* Mg4AsIr7Os (space group P-62m): ML-r2SCAN energy width ΔE of the hyperbolic window 0.000 eV
* Co3Cd4B3Te5Se5 (space group P1), 300 K: ML-r2SCAN κL,c 2.71 W/m-K
* NiRb6F8 (space group R-3): ML-r2SCAN+U shifted to the HSE06 gap refractive index for 589 nm light polarised normal to the c axis 1.46
* La2CuZn4Ga3 (space group P-4m2): ML-r2SCAN reflectivity at 550 nm 55.3 %